# Output of a DFT surrogate for real and hypothetical materials

Cs2TlPCl6 in Fm-3m; ML-r2SCAN+rVV10; effective mass of electrons: 0.3 mₑ